formula & symmetry & case & theory & result \\
\hline
monoclinic AgAu$_{2}$CsSe$_{2}$ & C2/m, monoclinic & - & ML-r2SCAN+rVV10 & effective electron mass in the c direction 0.54 m_0 \\
cubic C$_{4}$Ru$_{3}$Zr & Pm$\bar{3}$m, cubic & neutral C-site vacancy & ML-DFT-PBEsol & total magnetic moment change ΔM upon vacancy formation 0.000 Bohr magnetons \\